Machine-learning estimates, not calculations

| crystal | method | remark | work of separation [J/m²] |
|---|---|---|---|
| P63/mmc Cd(10-11) covered by P4/mmm BaNb4O6(001) | ML-predicted r2SCAN+rVV10 | - | 0.92 |
| Pnma ThSe2(101) covered by P63/mmc TaS2(0001) | ML-predicted r2SCAN+rVV10 | this method failed a lab check: work of separation | 0.29 |
| Fm-3m Pb(100) covered by P63/mmc Pt2B(0001) | ML-predicted r2SCAN+rVV10 | - | 2.46 |
| R3c LiNbO3(11-20) covered by I-42d AgGaTe2(110) | ML-predicted r2SCAN+rVV10 | - | 0.45 |
| R-3c Ni3C(01-12) covered by P63/mmc Mg(0001) | ML-predicted r2SCAN+rVV10 | - | 2.89 |
| I4/mcm Zr2Si(101) covered by Fm-3m YSb(100) | ML-predicted r2SCAN+rVV10 | - | 1.82 |
| Fm-3m Cu(100) on Fm-3m Rb2S(110) | ML-predicted r2SCAN+rVV10 | this method failed a lab check: work of separation | 0.82 |
| Be(0001) on a HfSi(210) substrate | ML-predicted r2SCAN+rVV10 | this method has passed no lab check, and failed one on pairs that react | 2.8 |